Estimated by a model fitted to DFT

Calculations on the NdPt2 (110)/BaWO4 (001) interface with surrogate r²SCAN+rVV10 (remark: this method failed a lab check: work of separation) yield a work of separation of 1 J/m².
With surrogate r²SCAN+rVV10, we obtain for the YIr2 (111)/TiS2 (0001) interface (remark: this method failed a lab check: work of separation) a work of separation of 2.4 J/m².
With surrogate r²SCAN+rVV10, we obtain for the NdGa2 (10-12)/Ca (110) interface a work of separation of 1.8 J/m².
With surrogate r²SCAN+rVV10, we obtain for the Y2Si2O7 (010)/CaP (10-10) interface a work of separation of 1.2 J/m².
With surrogate r²SCAN+rVV10, we obtain for the MgAu (100)/SrMg2Sb2 (10-11) interface (remark: this method failed a lab check: work of separation) a work of separation of 1.1 J/m².
With surrogate r²SCAN+rVV10, we obtain for the B13C2 (01-12)/AlN (11-20) interface (remark: this method failed a lab check: work of separation) a work of separation of 3.3 J/m².
With surrogate r²SCAN+rVV10, we obtain for Li (110) on a MgTiO3 (10−14) substrate (remark: this method failed a lab check: a work of adhesion's change between two substrates) a work of separation of 1.3 J/m².